Estimated by a model fitted to DFT

[ML-estimated r²SCAN+rVV10] B6P(01-12) with a MgBe2N2(0001) overlayer: work of separation = 2.42 J/m²
[ML-estimated r²SCAN+rVV10] NaF(110) covered by Ce(111) (remark: this method failed a lab check: a work of adhesion's change between two substrates): work of separation = 0.88 J/m²
[ML-estimated r²SCAN+rVV10] Nb3Se4(10-10) with a Ni3Si(110) overlayer: work of separation = 2.31 J/m²
[ML-estimated r²SCAN+rVV10] Hf5Te4(100) with a Ru(10-11) overlayer: work of separation = 2.91 J/m²
[ML-estimated r²SCAN+rVV10] P42/nmc HgI2(001) on F-43m TmNiSb(100): work of separation = 1.24 J/m²
[ML-estimated r²SCAN+rVV10] bcc W(100) with a PdCoO2(0001) overlayer: work of separation = 5.82 J/m²
[ML-estimated r²SCAN+rVV10] Ca(110) with a V2AlC(0001) overlayer: work of separation = 2.04 J/m²
[ML-estimated r²SCAN+rVV10] BaO2(001) with a TlSbTe2(01-12) overlayer: work of separation = 0.27 J/m²
[ML-estimated r²SCAN+rVV10] Im-3m Mo(110) on Pm-3m CsBr(110) (remark: this method failed a lab check: work of separation): work of separation = 0.53 J/m²
[ML-estimated r²SCAN+rVV10] Pmn21 Te2SO7(110) on Pnma BeAl2O4(100): work of separation = 1.16 J/m²
[ML-estimated r²SCAN+rVV10] Na2O(110) with a LaPt2(110) overlayer (remark: this method failed a lab check: work of separation): work of separation = 1.61 J/m²
[ML-estimated r²SCAN+rVV10] YSi(010) with a bcc W(110) overlayer: work of separation = 2.72 J/m²
[ML-estimated r²SCAN+rVV10] NdCd(100) with a HfB2(11-20) overlayer: work of separation = 3.49 J/m²
[ML-estimated r²SCAN+rVV10] FeRh(100) with a bcc W(110) overlayer: work of separation = 4.92 J/m²
[ML-estimated r²SCAN+rVV10] FeAl6(111) with an Ir(111) overlayer: work of separation = 4.96 J/m²
[ML-estimated r²SCAN+rVV10] Ir3Si4(100) with a Ni2Si(101) overlayer: work of separation = 3.56 J/m²
[ML-estimated r²SCAN+rVV10] diamond-structured C(111) covered by Ca(001) (remark: this method failed its lab check): work of separation = 1.53 J/m²
[ML-estimated r²SCAN+rVV10] Nb2O5(100) with a NaScO2(0001) overlayer: work of separation = 0.65 J/m²
[ML-estimated r²SCAN+rVV10] ScPd3(100) with a LaGa2(10-12) overlayer: work of separation = 2.87 J/m²
[ML-estimated r²SCAN+rVV10] CaMoO4(001) covered by RuAl(110) (remark: this method failed a lab check: a work of adhesion's change between two substrates): work of separation = 1.21 J/m²
[ML-estimated r²SCAN+rVV10] LiO(10-10) with a BaNb4O6(001) overlayer (remark: this method failed a lab check: work of separation): work of separation = 0.97 J/m²
[ML-estimated r²SCAN+rVV10] Fm-3m SrS(100) on P4/nmm LaOF(001): work of separation = 1.19 J/m²
[ML-estimated r²SCAN+rVV10] Fe3Si(100) with a NbPd3(001) overlayer: work of separation = 5.59 J/m²
[ML-estimated r²SCAN+rVV10] P-4m2 InGaAs2(100) [zincblende (110)] on Fddd Sc2Te3(001): work of separation = 0.98 J/m²